Neural-network predictions for materials that may not exist (not simulated directly):

According to ML-r²SCAN, the CsPdO4(11-1) surface (P2/c) has an ionization energy of 5.56 eV.

At the ML model of a dielectric-dependent hybrid with spin–orbit coupling level, PbTiO3/NaNbO3 on NdGaO3(001) (remark: this method failed a lab check) shows a hole barrier from the first layer into the second of 1.41 eV.

At the ML-r2SCAN+rVV10 level, Ba8Pt3As (R-3m) shows a bulk modulus of 14.0 GPa.

At the ML-r²SCAN level, YGaAlN3 (Cc) (remark: without LO-TO splitting) shows a top optical phonon of 743 cm-1.

At the ML-r²SCAN level, TiVGe7Pt5W2 (C2/m) shows a plasma frequency of 2.45 eV.

At the ML-r2SCAN+rVV10 level, the MgSn2(105) surface (Immm) shows a work function of 4.02 eV.

At the ML-r²SCAN level, a-SiO2 with a PtV metal gate (remark: a learned potential made the glass; this method failed a lab check) shows an effective work function of 4.48 eV.

According to ML-r²SCAN, PMn5 (C2/m) has a plasma frequency of 2.72 eV.

At the ML-r2SCAN+rVV10 with HSE06 band edges level, a sulfur antisite on the tellurium site in Zn2TeS (P-4m2) (optimal growth conditions for forming the defect) (remark: further charges may be stable) shows a formation energy with Fermi level in mid gap of -0.07 eV.

According to ML-r2SCAN+U and HSE06, MgCd2NpO6 (P2_1/c) has an electronic permittivity of 4.43.

According to ML-r2SCAN+rVV10 with HSE06 band edges, P-3m1 SiTe2(10-10) on I4/mmm Ba2ZrO4(001) (remark: this method failed a lab check) has an electron barrier of 3.57 eV.

According to an ML model of the study of a defect (r2SCAN, against HSE06's band edges), hydrogen in an interstitial position in BiAlO3 (R3c) (remark: further charges may be stable) has a defect's formation energy in mid-gap, under the growth that favours it of 0.98 eV.

According to ML-r²SCAN, Y2ZnS2O9 (R-3) has a static permittivity of 14.8.

At the ML-r²SCAN level, BiRhS (P2_13) shows a mean electron mass of 1.20 m_e.

At the ML-r2SCAN+rVV10 level, Np2OBr8 (Immm) shows a hole mass of 4.7 m_e.

According to ML-r²SCAN, In in Ta at 500 K has a free energy of segregation to grain boundaries of -0.36 eV.